Rough figures, taken from calculations and perturbed at random

compound	space group	case	functional	remark	result
rutile GeO2	P42/mnm	N on O's site next to interstitial H	approximate hybrid DFT (HSE06)	N_O–H_i(+6) can rearrange into a lower defect; N_O–H_i(+6) may not be converged; the host may rearrange around N_O–H_i(+6); N_O(+5) can rearrange into a lower defect; N_O(+5) may not be converged; the host may rearrange around N_O(+5)	binding energy (positive if they attract) (N_O(+5) + H_i(+1) → N_O–H_i(+6)) -0.97 eV
bixbyite indium sesquioxide	-	Ga–N complex (GaIn–NO)	approximate hybrid DFT (HSE06)	the host may rearrange around Ga_In–N_O(+4)	binding energy (positive if they attract) (Ga_In(0) + N_O(+4) → Ga_In–N_O(+4)) 0.63 eV
wurtzite ZnO	P63mc	Al on Zn's site next to interstitial H	approximate hybrid DFT (HSE06)	-	binding energy (positive if they attract) (between neutral defects) -0.75 eV
monoclinic zirconium oxide	P21/c, No. 14	Al–Al complex (AlZr–AlZr)	approximate hybrid DFT (HSE06)	-	binding energy (positive if they attract) (between neutral defects) 2.09 eV
HfZrO4 (HZO)	Pc, No. 7	Mg–Ta complex (MgHf–TaHf), an ordered alloy	approximate hybrid DFT (HSE06)	the host may rearrange around Mg_Hf–Ta_Hf(+1); the host may rearrange around Mg_Hf(0)	binding energy (positive if they attract) (Mg_Hf(0) + Ta_Hf(+1) → Mg_Hf–Ta_Hf(+1)) 0.02 eV
diamond cubic Si	Fd-3m	Se on Si's site next to interstitial Ni	approximate hybrid DFT (HSE06)	-	binding energy (positive if they attract) (Se_Si(+2) + Ni_i(0) → Se_Si–Ni_i(+2)) -0.44 eV
GaN (gallium(III) nitride)	-	O–N complex (O_N–N_i)	approximate hybrid DFT (HSE06)	-	binding energy (positive if they attract) (O_N(+1) + N_i(-1) → O_N–N_i(0)) 1.09 eV
2H-molybdenum(IV) sulfide	-	P–vacancy complex (PS–VMo)	approximate hybrid DFT (HSE06)	P_S–v_Mo(0) can rearrange into a lower defect; P_S–v_Mo can rearrange into a lower defect	binding energy (positive if they attract) (P_S(-1) + v_Mo(0) + h⁺ → P_S–v_Mo(0)) 1.85 eV
CdTe (cadmium telluride)	-	As–vacancy complex (AsTe–VCd)	approximate hybrid DFT (HSE06)	the host may rearrange around As_Te–v_Cd(0); As_Te–v_Cd can rearrange into a lower defect	binding energy (positive if they attract) (between neutral defects) 0.43 eV
GaAs (gallium(III) arsenide)	-	N–vacancy complex (NAs–VAs)	approximate hybrid DFT (HSE06)	N_As–v_As can rearrange into a lower defect; v_As can rearrange into a lower defect	binding energy (positive if they attract) (N_As(0) + v_As(-1) → N_As–v_As(-1)) 0.38 eV
zircon-type hafnium orthosilicate	-	B–La complex (BSi–LaHf)	approximate hybrid DFT (HSE06)	-	binding energy (positive if they attract) (between neutral defects) 1.86 eV
InGaZnO4 (IGZO)	P2/m, No. 10	N–vacancy complex (NO–VZn), an ordered alloy	approximate hybrid DFT (HSE06)	N_O–v_Zn(+3) can rearrange into a lower defect; the host may rearrange around N_O–v_Zn(+3); N_O–v_Zn can rearrange into a lower defect; N_O(+4) may not be converged	binding energy (positive if they attract) (N_O(+4) + v_Zn(-1) → N_O–v_Zn(+3)) 5.41 eV